Chapter 3 focuses on N2S3Zr3, with an ML-estimated melting point of 2900 K. Chapter 3 focuses on Ca2F6Zn, with an ML-estimated melting point of 1600 K. Chapter 3 focuses on Li18MgSi6O22, with an ML-estimated melting point of 1700 K. Chapter 3 focuses on C2Ru, with an ML-estimated melting point of 2100 K.